All results below come from a machine-learned surrogate that estimates what the named method would give; none is a calculation or measurement. Some random noise has been added.

For a system consisting of the titanium-ruthenium pair (Tiᵢ–Ruᵢ) in bixbyite indium oxide, the surrogate HSE06 binding energy for neutral defects (positive if bound) is about 0.7 eV.
The binding energy (positive if they attract) (between neutral defects) obtained with surrogate HSE06 for a Fe interstitial adjacent to a N interstitial in zinc-blende GeSi (an ordered alloy) is 1.5 eV.
Result for Al on Cu's site next to Sb on Cu's site in Cu2O (Pn-3m), surrogate HSE06 level, E_bind (neutral defects, positive if bound): 1.86 eV.
In surrogate HSE06, the pair binding energy (neutral pair from neutral constituents, positive means attraction) associated with a selenium–vacancy defect pair (Se_O–V_Ce) in ceria (CeO₂) is 3.18 eV.
Question: For the nickel monoaluminide (110)/niobium nitride (001) junction incorporating 1.0e15 atoms/cm² of C (remark: this method has passed no lab check, and failed one on pairs that react), what is the relaxed interfacial work of separation in surrogate r²SCAN+rVV10? Answer: 2.4 J m⁻².
For a system consisting of lead(001) on yttrium orthosilicate (001) with 10.4 Cl atoms per square nanometre trapped beneath the film (remark: this method failed a lab check: a work of adhesion's change between two substrates), the surrogate r²SCAN+rVV10 relaxed separation work is 0.9 J m⁻².
With the surrogate r²SCAN+rVV10 functional, the work of separation (relaxed separated slabs minus the joined interface, per unit area, with the impurity on its preferred side) for the gold(111)/C49-structured titanium disilicide (111) interface with 4.9 N atoms per square nanometre (remark: this method has passed no lab check, and failed one on pairs that react) works out to about 1.8 J m⁻².
Density functional theory with surrogate HSE06 puts the cluster binding energy (isolated neutral vacancy and dopants minus the neutral cluster) for a vacancy with one S and three Al on neighbouring lattice sites in diamond cubic Si at 6.0 eV.
In this work, the bulk-to-interface transfer energy (dopant energy at the best interface site minus that in the semiconductor) for Al on a host lattice site at the buried interface of V3Pd-covered silicon(111) (remark: an idealized interface) at the surrogate r²SCAN level is -1.8 eV.
In the case of niobium disilicide (CrSi2 type) on SiGe(110) with a single W interstitial at the interface (remark: an idealized interface), the dopant segregation energy (best interface site relative to the semiconductor interior, negative if the interface is preferred) from surrogate r²SCAN is -3.50 eV.
If you need the binding energy (neutral defects, positive if bound) for interstitial chromium complexed with interstitial boron (Cr_i–B_i) in diamond-cubic germanium, surrogate HSE06 gives 1.8 eV.
The surrogate HSE06 binding energy (positive if they attract) (between neutral defects) for the N_i–In_Ga center in wurtzite gallium mononitride is 0.6 eV.
The short answer is that the surrogate r²SCAN relaxed work of separation (cost per unit area of detaching the film, with the impurity on the more favourable face) for the interface between thallium(0001) and zirconium carbide (001) containing B at an areal density of 14.0 nm^-2 (remark: not checked against measurements) is 0.7 J m⁻².
Surrogate HSE06 pairing energy (neutral defects, energy released on pairing) for an interstitial W atom complexed with Mn at the Hf position in zircon-type HfSiO4: 9.5 eV.
This section concerns Cl on Si's site next to interstitial Nb in diamond cubic Si (Fd-3m), whose association energy (isolated defects minus complex) for neutral pair from neutral constituents in surrogate HSE06 is about 2.16 eV.
As for substitutional vanadium neighboring a Pt interstitial in diamond cubic Si (Fd$\bar{3}$m, cubic), the pairing energy (energy released on pairing) for neutral pair from neutral constituents with surrogate HSE06 comes out at about 1.4 eV.
